Neural-network predictions for real and hypothetical materials (not simulated directly):

At the ML-HSE06 + spin-orbit coupling level, Hg0.5Mg0.5Te/Hg0.625Mg0.375Te on CdTe(001) (remark: this method failed a lab check) shows a ΔE$_c$ (Hg$_{0.625}$Mg$_{0.375}$Te relative to Hg$_{0.5}$Mg$_{0.5}$Te) of -0.3 eV.
At the ML-HSE06 + spin-orbit coupling level, the interface of Ge$_{0.625}$Si$_{0.375}$ with Ga$_{0.0625}$Al$_{0.9375}$As (substrate: Ge(001)) (remark: this method failed a lab check) shows a ΔE$_c$ (Al$_{0.9375}$Ga$_{0.0625}$As relative to Si$_{0.375}$Ge$_{0.625}$) of 0.2 eV.
According to ML-HSE06 + spin-orbit coupling, the interface of Ge$_{0.53125}$Si$_{0.46875}$ with Si (substrate: GaAs(001)) (remark: this method failed a lab check) has a ΔE$_c$ (Si relative to Si$_{0.46875}$Ge$_{0.53125}$) of -0.4 eV.
At the ML-HSE06 + spin-orbit coupling level, the interface of Ga$_{0.9375}$Al$_{0.0625}$As with Al$_{0.8125}$In$_{0.1875}$P (substrate: InP(001)) (remark: this method failed a lab check) shows a ΔE$_c$ (In$_{0.1875}$Al$_{0.8125}$P relative to Al$_{0.0625}$Ga$_{0.9375}$As) of 0.1 eV.
According to ML-HSE06 + spin-orbit coupling, the interface of GaSb$_{0.5625}$As$_{0.4375}$ with MgTe$_{0.0625}$Se$_{0.9375}$ (substrate: InP(001)) (remark: this method failed a lab check) has a ΔE$_c$ (MgSe$_{0.9375}$Te$_{0.0625}$ relative to GaAs$_{0.4375}$Sb$_{0.5625}$) of 0.4 eV.
According to ML-HSE06 + spin-orbit coupling, the interface of Ga$_{0.375}$Al$_{0.625}$P with InP (substrate: GaAs(001)) (remark: this method failed a lab check) has a ΔE$_c$ (InP relative to Al$_{0.625}$Ga$_{0.375}$P) of -0.1 eV.
According to ML-HSE06 + spin-orbit coupling, In0.125Ga0.875As0.5P0.5/In0.625Ga0.375As0.8125P0.1875 on GaAs(001) (remark: this method failed a lab check) has a ΔE$_c$ (In$_{0.625}$Ga$_{0.375}$As$_{0.8125}$P$_{0.1875}$ relative to In$_{0.125}$Ga$_{0.875}$As$_{0.5}$P$_{0.5}$) of -0.5 eV.
According to ML-HSE06 + spin-orbit coupling, the interface of In$_{0.0625}$Al$_{0.0625}$Ga$_{0.875}$As$_{0.9375}$Sb$_{0.0625}$ with AlAs (substrate: Al$_{0.75}$Ga$_{0.25}$As(110)) (remark: this method failed a lab check) has a ΔE$_c$ (AlAs relative to In$_{0.0625}$Al$_{0.0625}$Ga$_{0.875}$As$_{0.9375}$Sb$_{0.0625}$) of 0.1 eV.
At the ML-HSE06 + spin-orbit coupling level, InAs/In0.4375Al0.25Ga0.3125As0.125P0.875 on InP(001) (remark: this method failed a lab check) shows a ΔE$_c$ (In$_{0.4375}$Al$_{0.25}$Ga$_{0.3125}$As$_{0.125}$P$_{0.875}$ relative to InAs) of 0.8 eV.
According to ML-HSE06 + spin-orbit coupling, the interface of Ga$_{0.75}$In$_{0.25}$As with In$_{0.125}$Al$_{0.875}$As$_{0.5625}$Sb$_{0.4375}$ (substrate: Ga$_{0.5625}$Al$_{0.4375}$P(001)) (remark: this method failed a lab check) has a ΔE$_c$ (In$_{0.125}$Al$_{0.875}$As$_{0.5625}$Sb$_{0.4375}$ relative to In$_{0.25}$Ga$_{0.75}$As) of -0.2 eV.
At the ML-HSE06 + spin-orbit coupling level, the interface of Ga$_{0.5}$In$_{0.5}$As with GaSb$_{0.75}$As$_{0.25}$ (substrate: InAs$_{0.375}$P$_{0.625}$(001)) (remark: this method failed a lab check) shows a ΔE$_c$ (GaAs$_{0.25}$Sb$_{0.75}$ relative to In$_{0.5}$Ga$_{0.5}$As) of 0.6 eV.
At the ML-HSE06 + spin-orbit coupling level, In0.1875Al0.125Ga0.6875As/Cd0.1875Mg0.8125Se on AlSb(001) (remark: this method failed a lab check) shows a ΔE$_c$ (Cd$_{0.1875}$Mg$_{0.8125}$Se relative to In$_{0.1875}$Al$_{0.125}$Ga$_{0.6875}$As) of 0.8 eV.
According to ML-HSE06 + spin-orbit coupling, the interface of MgSe$_{0.125}$S$_{0.875}$ with ZnTe$_{0.5625}$S$_{0.4375}$ (substrate: Si$_{0.3125}$Ge$_{0.6875}$(001)) (remark: this method failed a lab check) has a ΔE$_c$ (ZnS$_{0.4375}$Te$_{0.5625}$ relative to MgS$_{0.875}$Se$_{0.125}$) of -0.1 eV.
According to ML-HSE06 + spin-orbit coupling, InAs/In0.4375Al0.5625P0.625Sb0.375 on GaAs0.125Sb0.875(001) (remark: this method failed a lab check) has a ΔE$_c$ (In$_{0.4375}$Al$_{0.5625}$P$_{0.625}$Sb$_{0.375}$ relative to InAs) of 1.0 eV.
At the ML-HSE06 + spin-orbit coupling level, the interface of In$_{0.4375}$Al$_{0.5625}$As$_{0.625}$Sb$_{0.375}$ with Zn$_{0.5}$Cd$_{0.3125}$Mg$_{0.1875}$Te (substrate: InP(110)) (remark: this method failed a lab check) shows a ΔE$_c$ (Zn$_{0.5}$Cd$_{0.3125}$Mg$_{0.1875}$Te relative to In$_{0.4375}$Al$_{0.5625}$As$_{0.625}$Sb$_{0.375}$) of 0.2 eV.
According to ML-HSE06 + spin-orbit coupling, the interface of ZnO with In$_{0.25}$Al$_{0.5625}$Ga$_{0.1875}$N (substrate: Mg$_{0.1875}$Zn$_{0.8125}$O(0001)) (remark: this method failed a lab check) has a ΔE$_c$ (In$_{0.25}$Al$_{0.5625}$Ga$_{0.1875}$N relative to ZnO) of 0.3 eV.